According to ML-r2SCAN meta-GGA, CaMgRh2O5 (Pmc21) has a static dielectric constant κ of 15.8. According to ML-r2SCAN+U and HSE06, HfCaMnGaO5 (Pnma) has a static dielectric constant κ of 18.4. According to ML-r2SCAN meta-GGA, Lu2MnS4 (Fd-3m) has a static dielectric constant κ of 12.6. According to ML-r2SCAN+U and HSE06, CdHf3O8 (Iba2) has a static dielectric constant κ of 22.8. At the ML-r2SCAN and r2SCAN+rVV10 level, Ag₂CaSe₂ (R3̄) shows a static dielectric constant κ of 14.5. At the ML-r2SCAN and HSE06 level, Ca₇Ir₄O₁₉ (P1̄) shows a static dielectric constant κ of 23.0. At the ML-r2SCAN meta-GGA level, CaGeMg₃N₄ (I4₁/a) shows a static dielectric constant κ of 14.5. According to ML-r2SCAN meta-GGA, O₆OsRa₂Sc (Fm3̄m) has a static dielectric constant κ of 24.0. According to ML-r2SCANh, copper cadmium germanium sulfide (Pmn2₁) has a static dielectric constant κ of 9.4. According to ML-r2SCAN meta-GGA, Cl₂Li₅N (Immm) has a static dielectric constant κ of 7.5. According to ML-r2SCAN meta-GGA, AsO₆ScZn₂ (C2/c) has a static dielectric constant κ of 13.0. At the ML-r2SCAN meta-GGA level, LiNaS₃ (P1̄) shows a static dielectric constant κ of 9.0. According to ML-r2SCANh, O₂₀Sn₇Ti₃ (Cmmm) has a static dielectric constant κ of 21.0. At the ML-PBEsol+U level, RbNiZrF7 (Cmcm) shows a static dielectric constant κ of 7.8. According to ML-r2SCAN0, Al₄BaCaF₁₆ (P1̄) has a static dielectric constant κ of 6.44. According to ML-r2SCAN meta-GGA, Mg3Bi2 (P42/nmc) has a static dielectric constant κ of 18.6. According to ML-r2SCAN+U and HSE06, Cr₂MnO₇Te (P1̄) has a static dielectric constant κ of 12.2. According to ML-r2SCAN+rVV10, CuInS₃Zr (Pnma) has a static dielectric constant κ of 42.9. According to ML-r2SCAN meta-GGA, Al₅As₃S₃ (Pmm2) has a static dielectric constant κ of 8.7. According to ML-r2SCAN and r2SCAN+rVV10, In4AlP5 (I-4) has a static dielectric constant κ of 11.7. According to ML-r2SCAN+U and HSE06, YNiH3SeO7 (Pm) has a static dielectric constant κ of 8.3. According to ML-DFT (PBEsol), silver aluminum oxide (P2₁/c) has a static dielectric constant κ of 8.8. According to ML-r2SCAN and HSE06, BeGaGd₃S₇ (P6₃) has a static dielectric constant κ of 15.2. According to ML-r2SCAN+U and HSE06, Cu2CaTeO6 (R3) has a static dielectric constant κ of 11.7. At the ML-r2SCAN and r2SCAN+rVV10 level, Ca3YInS6 (R-3c) shows a static dielectric constant κ of 17.3. According to ML-HSEsol, Ga₂HgTe₂ (R3̄m) has a static dielectric constant κ of 10.5. According to ML-r2SCAN and r2SCAN+rVV10, Mg₂Na₃Te₆U (C2/m) has a static dielectric constant κ of 16.3. At the ML-r2SCAN meta-GGA level, CdMg₂Se₅Zn₂ (I4̄m2) shows a static dielectric constant κ of 8.4. At the ML-r2SCAN meta-GGA level, Ag₆Al₂O₁₂Sc₃Y (P1̄) shows a static dielectric constant κ of 12.5. According to ML-r2SCAN meta-GGA, Zr3Ti2GeO12 (I41/a) has a static dielectric constant κ of 28.3. At the ML-r2SCAN and r2SCAN+rVV10 level, Cs₃Er₂F₉ (P6₃/mmc) shows a static dielectric constant κ of 7.1. At the ML-r2SCAN and r2SCAN+rVV10 level, C₁₀H₈N₄S (P3₂21) shows a static dielectric constant κ of 3.95.